Machine-learning estimates, not calculations

Calculations on Mg on interstitial sites in the +2 charge state in 3C-SiC with ML-predicted r2SCAN yield an activation energy for migration of 2.57 eV.

Calculations on a Cu_Hf substitution paired with Li replacing a Hf atom in monoclinic HfO2 with ML-predicted HSE06 yield a binding energy (positive if they attract) (Cu_Hf(0) + Li_Hf(0) → Cu_Hf–Li_Hf(0)) of 1.24 eV.